AgIrMg₄La₂ (Amm2) by ML-r2SCAN => stiffness coefficient c33 94 GPa